Approximate values from a learned model for known or invented materials (not first-principles results):

When trigonal BaSb2O6(10-11) covered by cubic KMgF3(100) is calculated with ML-r2SCAN+rVV10 with HSE06 band edges, the VBO (KMgF3 − BaSb2O6) is -1.43 eV. When hexagonal MoTe2(0001) covered by trigonal SiO2(01-11) is calculated with ML-r2SCAN+rVV10 with HSE06 band edges, the VBO (SiO2 − MoTe2) is -4.24 eV. When orthorhombic GeS(100) covered by hexagonal MoTe2(0001) is calculated with ML-r2SCAN+rVV10 with HSE06 band edges, the VBO (MoTe2 − GeS) is -0.05 eV. We ran ML-r2SCAN+rVV10 with HSE06 band edges on tetragonal WO3(001) covered by hexagonal BeO(0001)A and found that its VBO (BeO − WO3) is -0.32 eV. We ran ML-r2SCAN+rVV10 with HSE06 band edges on monoclinic InNbO4(010) covered by orthorhombic SiSe2(010) and found that its VBO (SiSe2 − InNbO4) is 1.07 eV. When trigonal BaMg2Bi2(0001) covered by monoclinic In6S7(001) is calculated with ML-r2SCAN+rVV10 with HSE06 band edges, the VBO (In6S7 − BaMg2Bi2) is -0.91 eV. When Fm-3m CaF2(111) on Fddd RuGa2(111) is calculated with ML-r2SCAN+rVV10 with HSE06 band edges, the VBO (CaF2 − RuGa2) is -6.30 eV. We ran ML-r2SCAN+rVV10 with HSE06 band edges on orthorhombic Si2N2O(110) covered by pyrochlore Gd2Ti2O7(100) (remark: 4f levels left out) and found that its VBO (Gd2Ti2O7 − Si2N2O) is -1.14 eV. When tetragonal Sr3Ti2O7(001) covered by cubic SrF2(110) is calculated with ML-r2SCAN+rVV10 with HSE06 band edges, the VBO (SrF2 − Sr3Ti2O7) is -3.80 eV. When Fm-3m KCl(100) on F-43m InP(100) is calculated with ML-r2SCAN+rVV10 with HSE06 band edges, the VBO (KCl − InP) is -3.25 eV. We ran ML-r2SCAN+rVV10 with HSE06 band edges on cubic AgBr(100) covered by zinc-blende ZnTe(110) and found that its VBO (ZnTe − AgBr) is 0.72 eV. When cuprite Cu2O(111) covered by rhombohedral RbIO3(11-20) is calculated with ML-r2SCAN+rVV10 with HSE06 band edges, the VBO (RbIO3 − Cu2O) is -2.20 eV.